According to ML-r2SCAN meta-GGA, a neutral Pd vacancy defect ($\mathrm{Vac_{Pd}}$) in Ag2 F7 Pd1 in C2/c, #15 (Pd-rich chemical potentials) has a formation energy of 6.9 eV.
At the ML-r2SCAN+rVV10 level, CaO (100) [Fm$\bar{3}$m] on a CdS (111)B [F$\bar{4}$3m] substrate, lattice match 2 (remark: this method failed a lab check) shows a work of separation of 0.9 J/m².
At the ML-HSE06 with spin–orbit coupling level, a GaSb$_{0.375}$As$_{0.625}$/Ge heterostructure, strained to GaAs (001) (remark: this method failed a lab check) shows an electron barrier from the first layer into the second of -0.1 eV.
According to ML-r2SCAN+rVV10, In (110) [I4/mmm] on a Ba$_{3}$As$_{2}$O$_{8}$ (0001) [R$\bar{3}$m] substrate (remark: this method failed a lab check) has a work of separation of 0.4 J/m².
At the ML-r2SCAN with HSE06 band edges level, an O vacancy defect ($\mathrm{Vac_{O}}$) in TeO$_{3}$ (tellurium trioxide) in Pna2$_{1}$, #33 (in the growth regime where the defect forms most readily) (remark: further charges may be stable) shows a formation energy with Fermi level in mid gap of 0.6 eV.
According to ML-r2SCAN+rVV10, non-crystalline Si:H (36 at.% H, 2.090 g/cm3) (remark: a learned potential made the glass) has a Young's modulus of 78 GPa.
At the ML-r2SCAN meta-GGA level, the V$_{2}$C/ZnTe (001) interface shows an interface energy of 1.6 J/m².
At the ML-r2SCAN meta-GGA level, the Ba1 Mg1 O2(102) surface in Pmmn, #59 shows a surface energy of 0.8 J/m2.
At the ML-r2SCAN meta-GGA level, the Fe4 Zn9 Zr11(021) surface in Cmmm, #65 shows a work function of 3.7 eV.
According to ML-r2SCAN with HSE06 band edges, Ba-site Y ($\mathrm{Y_{Ba}}$) in Ba2 Mo1 O6 Zn1 in Fm$\bar{3}$m, #225 (in the growth regime where the defect forms most readily) (remark: further charges may be stable) has a formation energy with Fermi level in mid gap of 0.4 eV.
According to ML-r2SCAN meta-GGA, the Cu3 F30 Mg2 Pd5(100) surface in P$\bar{1}$, #2 (from the bulk band edges) has an ionization potential of 8.9 eV.
At the ML-r2SCAN with HSE06 band edges level, Te vacancy in CaSn4Te5 in R-3m (remark: further charges may be stable) shows a transition level above valence band (0/-1) of 0.2 eV.
At the ML-r2SCAN meta-GGA level, Ta5B6 on GaSb(110) shows an interface energy of 1.6 J/m².
At the ML-r2SCAN meta-GGA level, the TiGe$_{2}$/AlN (000$\bar{1}$) interface shows an interface energy of 2.0 J/m².
According to ML-r2SCAN+rVV10, non-crystalline Ga–Ge–Te (31 at.% Ga, 35 at.% Ge and 34 at.% Te) (remark: a learned potential made the glass) has a formation energy of -0.1 eV/atom.
According to ML-r2SCAN meta-GGA, Co1 Fe1 Pt2 in Pmma, #51 has a plasma frequency of 5.9 eV.
At the ML-r2SCAN meta-GGA level, Ca21 O5 Si2 in Fd$\bar{3}$m, #227 shows a formation energy of -1.1 eV/atom.
At the ML-r2SCAN with HSE06 band edges level, Sm on Cu's site in CaCu3SnTc3O12 in R-3 (in the growth that favours it most) (remark: further charges may be stable) shows a formation energy with Fermi level in mid gap of 2.4 eV.
According to ML-r2SCAN meta-GGA, CuGa3O6 in P2/c has an electronic permittivity of 6.0.
According to an ML model of a dielectric-dependent hybrid with spin–orbit coupling, β-AlGaO3/β-Al0.75In0.25GaO3 on β-Al0.75Ga1.25O3(−201) (remark: this method failed a lab check) has a hole barrier from the first layer into the second of -0.3 eV.
At the ML-r2SCAN+rVV10 with HSE06 band edges level, the single-layer PbI$_{2}$/Cr (110) interface (remark: this method failed a lab check) shows an electron barrier of 1.0 eV.
According to ML-r2SCAN meta-GGA, the (211) surface of HfPt5Sn2 in I4/mmm has a surface energy of 1.2 J/m2.
According to ML-r2SCAN+rVV10 with HSE06 band edges, the single-layer BiOBr/Ni (100) interface (remark: this method failed a lab check) has an electron barrier of -0.5 eV.
According to ML-r2SCAN with HSE06 band edges, the MoNi$_{3}$/Cd$_{2}$SeTe (001) interface (remark: this method failed a lab check) has an electron barrier of 0.1 eV.